{"compound": "Sr4MnHf3O12", "space_group": "R-3m", "method": "ML-r²SCAN+U", "magnetisation [T]": 0.002}
{"compound": "orthorhombic LaSnBi", "space_group": "Cmcm", "method": "ML-r²SCAN+rVV10", "unscreened plasma energy of free electrons [eV]": 4.32}
{"compound": "orthorhombic LiRu5Ga6", "space_group": "Immm", "method": "ML-r2SCAN", "lowest plasma frequency [eV]": 3.38}
{"compound": "rhombohedral Ta5InSiIr4Pd5", "space_group": "R3m", "method": "ML-r2SCAN", "bulk over shear modulus": 3.56}
{"compound": "triclinic Zn7PdPb3", "space_group": "P1", "method": "ML-r2SCAN", "highest plasma frequency [eV]": 5.49}
{"compound": "FeZr6Cl14", "space_group": "Cmce", "method": "ML-r²SCAN + SOC", "conduction spin splitting coefficient α [eV Å]": 0.0000}
{"compound": "K4PoSe", "space_group": "P4/mmm", "method": "ML-r²SCAN+rVV10 shifted to the HSE06 gap", "birefringence at long wavelengths": 0.0047}
{"compound": "orthorhombic S2Fe3Sb", "space_group": "Cmmm", "method": "ML-r2SCAN", "reflectance (633 nm) [%]": 50.9}